LiZnF4 [Fdd2] by ML-DFT-r2SCAN → estimated derivative of the smallest direct gap with respect to ln V 1.02 eV
LaBO3 [P21/m], interstitial H, in the growth that favours it most by ML-r2SCAN with HSE06 band edges (remark: further charges may be stable) → defect formation energy at the valence band maximum (q = -1) 5.01 eV
Cr2FeIr3O9 [P-4] by ML-DFT-HSE06 → estimated minimum direct band gap 1.82 eV
K3B [R-3m] by ML-DFT-r2SCAN → absorptive part of the interband relative permittivity at 3 eV 0.727
ordered Ta0.75Nb0.25Fe2 [R3m] by ML-DFT-r2SCAN → ε′(633 nm) 2.1
Y3Mg14Mn2VO20 [C2/m] by ML-r2SCAN+U → hole mass parallel to the c-axis 11.6 m_0
TlCuSbSe3 [P21/m] by ML-r2SCAN+rVV10 → abs. cross section per particle volume (small sphere in water, 700–1350 nm) 4.54 μm²/μm³
NiCu15 [P-3m1] by ML-DFT-r2SCAN → root-mean-square Fermi velocity 8.0 ×10⁵ m/s
ScPtAs [Amm2] by ML-DFT-r2SCAN → absorptive part of the interband relative permittivity at 5 eV 9.1
Cu4GeO6 [C222] by ML-DFT-r2SCAN → arithmetic mean of the phonon frequencies 350 1/cm
CaPo [Fm-3m] by ML-DFT-PBEsol → net magnetic moment μ 0.000 μ_B/atom
Ca3In2P4 [Pnnm] by ML-DFT-r2SCAN → strongest IR peak position 238 1/cm